Machine-learning estimates, not calculations

| Compound | Symmetry | System | Method | Remark | Result |
|---|---|---|---|---|---|
| monoclinic zirconia | P2₁/c, no. 14 | W–K complex (W_Zr–Kᵢ) | ML-predicted HSE06 | shallow levels aren't counted | transition level above valence band (-1/-2) 5.17 eV |
| diamond cubic silicon | Fd3̄m, no. 227 | Zn–Na complex (Zn_Si–Naᵢ) | ML-predicted HSE06 | - | binding energy (positive if they attract) (Zn_Si(-2) + Na_i(+1) → Zn_Si–Na_i(-1)) 1.12 eV |
| HfO₂ (hafnium oxide) | Pca2₁, no. 29 | Mo–Sc complex (Mo_Hf–Sc_Hf) | ML-HSE06 | - | binding energy (positive if they attract) (Mo_Hf(+2) + Sc_Hf(0) → Mo_Hf–Sc_Hf(+2)) 0.14 eV |
| hexagonal lanthanum oxide | P3̄m1, no. 164 | F–Co complex (F_O–Coᵢ) | surrogate HSE06 | shallow levels aren't counted | transition level above valence band (+4/+3) 1.26 eV |
| 2H-aluminum nitride | - | Ga–P complex (Ga_Al–P_N) | ML-estimated HSE06 | - | binding energy (positive if they attract) (Ga_Al(0) + P_N(0) → Ga_Al–P_N(0)) 0.18 eV |
| 4H-SiC | P63mc | Ga on Si's site next to interstitial Mn | ML-estimated HSE06 | - | binding energy (positive if they attract) (Ga_Si(-1) + Mn_i(+2) → Ga_Si–Mn_i(+1)) 1.41 eV |
| alpha-gallium nitride | - | vacancy–Cr complex (Va_N–Crᵢ) | ML-HSE06 | shallow levels aren't counted | transition level above valence band (+2/+1) 1.64 eV |
| rutile tin dioxide | - | Ag–vacancy complex (Ag_Sn–Va_Sn) | estimated HSE06 | - | binding energy (positive if they attract) (between neutral defects) 2.16 eV |